Surrogate-model predictions for real and hypothetical materials

According to ML-r²SCAN+rVV10 with HSE06 band edges, monolayer BiOBr contacted by CuZn(110) (remark: this method failed a lab check) has an electron barrier of -0.25 eV.

According to ML-r²SCAN+rVV10 with HSE06 band edges, monolayer InSe on As(0001) (remark: this method failed a lab check) has an electron barrier of 0.51 eV.

At the ML-r²SCAN+rVV10 with HSE06 band edges level, monolayer PdS2 contacted by RuAl(110) (remark: this method failed a lab check) shows an electron barrier of 0.83 eV.

According to ML-r²SCAN+rVV10 with HSE06 band edges, monolayer BiOI on Ir(100) (remark: this method failed a lab check) has an electron barrier of -0.34 eV.

At the ML-r²SCAN+rVV10 with HSE06 band edges level, monolayer ZrNCl contacted by Cd(0001) (remark: this method failed a lab check) shows an electron barrier of 0.12 eV.

According to ML-r²SCAN+rVV10 with HSE06 band edges, monolayer HfSe2 contacted by Cu(100) (remark: this method failed a lab check) has an electron barrier of 0.20 eV.

According to ML-r²SCAN+rVV10 with HSE06 band edges, monolayer MoSSe (Se side down) contacted by ZrSiTe (remark: this method failed a lab check) has an electron barrier of 1.32 eV.

According to ML-r²SCAN+rVV10 with HSE06 band edges, monolayer MoTe2 contacted by NiAl(110) (remark: this method failed a lab check) has an electron barrier of 0.54 eV.

According to ML-r²SCAN+rVV10 with HSE06 band edges, monolayer PtSe2 contacted by NbC(100) (remark: this method failed a lab check) has an electron barrier of 0.55 eV.

According to ML-r²SCAN+rVV10 with HSE06 band edges, monolayer BiOBr contacted by NbN(100) (remark: this method failed a lab check) has an electron barrier of -0.77 eV.

According to ML-r²SCAN+rVV10 with HSE06 band edges, monolayer HfS2 contacted by Td-WTe2 (remark: this method failed a lab check) has an electron barrier of 0.24 eV.

According to ML-r²SCAN+rVV10 with HSE06 band edges, monolayer MoSi2N4 contacted by Ga(010) (remark: this method failed a lab check) has an electron barrier of 0.79 eV.